Surrogate-model predictions

PdCu$_3$ (100) [Pm$\bar{3}$m] grown on TmNiSb (110) [F$\bar{4}$3m] by ML-predicted r2SCAN+rVV10 (remark: this method failed a lab check: work of separation) => work of separation 2.65 J/m²
P42/mmc PtS(001) on Fm-3m SrTe(100) by ML-predicted r2SCAN+rVV10 => work of separation 0.39 J/m²
Sc(0001) on NbC(110) (rock salt structure) by ML-predicted r2SCAN+rVV10 (remark: this method has passed no lab check, and failed one on pairs that react) => work of separation 4.69 J/m²
Pmn21 Cu2HgSiSe4(010) on I4/m Ga2Te5(100) by ML-predicted r2SCAN+rVV10 => work of separation 0.3 J/m²
Hf (0001) on top of rock salt-type SrO (001) by ML-predicted r2SCAN+rVV10 (remark: this method failed a lab check: a work of adhesion's change between two substrates) => work of separation 1.28 J/m²
K (100) [Im$\bar{3}$m] grown on Sr$_3$Sn$_2$O$_7$ (100) [Cmcm] by ML-predicted r2SCAN+rVV10 (remark: this method failed a lab check: work of separation) => work of separation 0.3 J/m²
Fm-3m TmN(100) on R-3m Ba2PCl(10-14) by ML-predicted r2SCAN+rVV10 => work of separation 0.68 J/m²
Ba$_3$Nb$_2$O$_8$ (01$\bar{1}$2) [R$\bar{3}$m] grown on ZrO$_2$ (110) [Fm$\bar{3}$m] by ML-predicted r2SCAN+rVV10 => work of separation 1.05 J/m²